Surrogate-model predictions

With ML-estimated HSE06, we obtain for the W-Y pair (W<sub>Hf</sub>–Y<sub>Hf</sub>) in polar orthorhombic hafnium oxide (Pca2<sub>1</sub>, no. 29) a binding energy of the complex for W<sub>Hf</sub><sup>3-</sup> + Y<sub>Hf</sub><sup>-</sup> ⇌ (W<sub>Hf</sub>-Y<sub>Hf</sub>)<sup>4-</sup> (positive = bound) of -0.26 eV.